# A fitted model's guesses for known or invented materials

At the ML-r2SCAN shifted to the HSE06 gap level, melilite-type ZnBa$_{2}$Ge$_{2}$O$_{7}$ shows a direct optical absorption coefficient α at λ = 589 nm of 0.0 per μm. According to ML-r2SCAN+rVV10 shifted to the HSE06 gap, C4H8FrNO3S2 (space group P21/c) has a direct optical absorption coefficient α at λ = 589 nm of 0.0 per μm. According to ML-r2SCAN shifted to the HSE06 gap, triclinic Ca$_{2}$As$_{2}$O$_{7}$ (space group P-1) has a direct optical absorption coefficient α at λ = 589 nm of 0.0 per μm. At the ML-r2SCAN+rVV10 shifted to the HSE06 gap level, trigonal RbTlGeCl$_{6}$ (space group P312) shows a direct optical absorption coefficient α at λ = 589 nm of 0.0 per μm. According to ML-r2SCAN shifted to the HSE06 gap, Li6Zn3N4 (space group P-3m1) has a direct optical absorption coefficient α at λ = 589 nm of 2.2 per μm. According to ML-r2SCAN shifted to the HSE06 gap + SOC, Cs4RbI5 (space group I4) has a direct optical absorption coefficient α at λ = 589 nm of 0.0 per μm. At the ML-r2SCAN+rVV10 shifted to the HSE06 gap level, monoclinic C$_{12}$H$_{8}$MnTc$_{2}$O$_{4}$ (space group C2/c) shows a direct optical absorption coefficient α at λ = 589 nm of 0.0 per μm. According to ML-r2SCAN shifted to the HSE06 gap, triclinic TiCu$_{6}$Y$_{4}$S$_{10}$ (space group P-1) has a direct optical absorption coefficient α at λ = 589 nm of 5.7 per μm. According to ML-r2SCAN shifted to the HSE06 gap, orthorhombic CsMoO$_{6}$Br (space group Pna2$_{1}$) has a direct optical absorption coefficient α at λ = 589 nm of 0.0 per μm. At the ML-r2SCAN shifted to the HSE06 gap level, triclinic YLa$_{2}$K$_{9}$B$_{6}$O$_{18}$ (space group P-1) shows a direct optical absorption coefficient α at λ = 589 nm of 0.0 per μm. According to ML-r2SCAN+rVV10 shifted to the HSE06 gap, triclinic CoB$_{4}$N$_{10}$H$_{10}$Br$_{2}$ (space group P-1) has a direct optical absorption coefficient α at λ = 589 nm of 0.0 per μm. According to ML-r2SCAN+rVV10 shifted to the HSE06 gap, SrBSBrF8 (space group Cmc21) has a direct optical absorption coefficient α at λ = 589 nm of 0.0 per μm. At the ML-r2SCAN shifted to the HSE06 gap level, Li6Ca4Cd2O9 (space group P21/c) shows a direct optical absorption coefficient α at λ = 589 nm of 0.0 per μm. According to ML-r2SCAN shifted to the HSE06 gap, monoclinic Sn$_{2}$Mg$_{2}$K$_{3}$Cs (space group Pm) has a direct optical absorption coefficient α at λ = 589 nm of 60.0 per μm. According to ML-r2SCAN shifted to the HSE06 gap + SOC, NaSr2(CN2)I3 (space group Fd-3m) has a direct optical absorption coefficient α at λ = 589 nm of 0.0 per μm. According to ML-r2SCAN+rVV10 shifted to the HSE06 gap, monoclinic Sn$_{7}$Cu$_{7}$K$_{15}$P$_{5}$ (space group Cc) has a direct optical absorption coefficient α at λ = 589 nm of 24.6 per μm.